# Neural-network predictions for known or invented materials (not first-principles results)

Crystal  Space group  Case  Functional  Remark  Result
La3IrNTe  P21/m  -  ML-r2SCAN+rVV10  -  Re(ε) at 633 nm 9.8
Cd4Te3S  R3m  -  ML-r2SCAN+rVV10  -  vm 1.75 km s⁻¹
K2CrO3(WO4)  P21/c  -  ML-r²SCAN  -  m*_DOS,h 15.7 m_0
Nb7V10Si3Au6C8  P3  -  ML-r²SCAN  -  bare Drude plasma energy 2.57 eV
CuAgLiGe2  I-4m2  -  ML-r²SCAN  -  lowest principal unscreened plasma frequency 5.60 eV
Y3Mg8Zn3  Immm  -  ML-r²SCAN  -  ρλ along the worst axis 21.6 ×10⁻¹⁶ Ω m²
SbAsS3  P-1  -  ML-r²SCAN  -  predicted dE_g^dir/d ln V 2.14 eV
Sr4CdGeTe6  R32  300 K  ML-r2SCAN+rVV10  -  median phonon MFP for thermal transport 9.3 nm
WZr3C2P2  P3m1  -  ML-r²SCAN  -  average interband dielectric loss factor ε″ over the 800–2500 nm band 32.7
Tl4S3  Pnma  -  ML-r²SCAN  -  Young's modulus 25.8 GPa
amorphous As41Sb18In12Te29  -  -  ML-r2SCAN+rVV10  a learned potential made the glass  bond length (mean) 2.732 Å
UN2Ge  P4/mmm  -  ML-r²SCAN  -  density 10.4 g cm⁻³
Sc5Te5Se2  C2/m  -  ML-r2SCAN+rVV10  -  mean atomic volume 26.2 Å^3/atom
TaCoNiB2  I-4m2  -  ML-r²SCAN  -  density 11.2 g cm⁻³
K3Gd(CO3)3  Ama2  -  ML-r2SCAN and HSE06  -  R (below Eg) 0.0480
Sr2NiRuZn6  R-3m  -  ML-r²SCAN  -  θD 246 K